Estimates, from a fitted model

Columns: ML-estimated Debye temperature [K]; ML-estimated heat of formation [eV/atom]; ML-estimated thermal conductivity [W/(m K)]
Nb0.8Mo0.2: 290 -0.06 50
KCo2P2: 340 -0.61 19
SmAl2Zn2: 380 -0.48 40
BaPCuF: 300 -1.9 2.0
BaPt2Ti2: 210 -0.79 5.0
Al0.95Ga0.05: 430 -0.05 140
LaSiAg3: 240 -0.37 19
HoNiSi: 340 -0.9 14
Pb0.77Ge0.23Se: 170 -0.44 0.8
FeBi [P63/mmc, hexagonal]: 200 0.13 7.7
Hf4Ge6Ru7: 320 -0.70 7.1
YNi2Pb [Fm-3m, cubic]: 240 -0.40 13
CaSn2Fe: 260 -0.38 4.2
Si4Ta5: 430 -0.58 15
Y2Al2Pb: 300 -0.64 17
Sr2Mg2MnAs2O2: 300 -1.9 2.5
HoCoF6 [Fm-3m, cubic]: 320 -3.2 2.4
SnB2W5: 370 -0.13 20
TaCrSe2: 230 -0.78 2.6
Mn3Cr3O: 440 -0.51 4.9
OS: 210 -0.9 4.3
LiGa4Pt2: 250 -0.64 25
Li2SiPd3 [P4332]: 260 -0.64 26
Ce2Cr3Si5 [P4/mnc]: 400 -0.58 4.1
FeSi3Au: 410 -0.15 17
LaNbZr: 180 -0.01 9
MgSb2: 210 -0.27 3.3
LuGePd: 260 -1.0 13
C6H5O8Pr: 330 -1.1 2.1
Nb2Al4Y2Pd: 350 -0.57 10
HoSiPd: 300 -1.1 14
LuCoSi2: 370 -0.70 25